Estimates, from a fitted model

# ML-estimated mean atomic volume [Å^3]; ML-estimated Debye temperature θ_D [K]; ML-estimated highest Raman-active frequency [cm⁻¹]
Al4Nb 16.2, 578, 380
Cu2MoSO7 12.6, 296, 1200
K2Ni3Se4 23, 177, 280
Cmcm SrIn1.5Sn0.5Pd 24, 209, 180
KCaBi 38, 189, 180
MnO6PSc2 11.4, 553, 940
Ni0.1Co0.9Sb2 20, 320, 270
H2O4P2S4Si6Tl 19.7, 263, 1800
Ti4PrH8O3F2 9.3, 496, 1800
Fe6Ge2O9Pt 11.4, 415, 710
Ba3Al2As4 30, 233, 350
Au2CeMg 22, 167, 200
Er4H3Pb3Te18V6 26, 179, 560
AlF6H10N4 8.1, 418, 2900
Li3Cr2HCO13 12.4, 352, 1800
CsHBr3 33, 99.7, 1400
Ba4BiIrLa2O12 16.4, 309, 720
NdSiSr 30, 246, 250
KNbGeO5 14.6, 415, 970
Na2H2PbC8Br4O6 16.8, 192, 2800
HgO3Zn2 12.9, 248, 670
EuO4Sb 13.0, 407, 750
Au2PbSm 22, 135, 130
AgCd3S3Se2 24, 192, 330
CuGeSe2 22, 240, 270
Fe6IrSn5 16.4, 307, 260
P42/mcm CsTaF6 18.3, 135, 690
YbH5C4SeCl2O7 13.0, 264, 3100
Cu3In2P4S16 22, 251, 590
Ca2Cu2Ge 21, 304, 230
La3NdTe6 33, 197, 160
NiPb2 21, 166, 150